InTiPSe5 (C2/m) (temperature: 300) was studied in ML-r2SCAN meta-GGA, where its isotopically pure average lattice thermal conductivity at 300 K (r2SCAN, BTE) equals 0.59 W/m·K.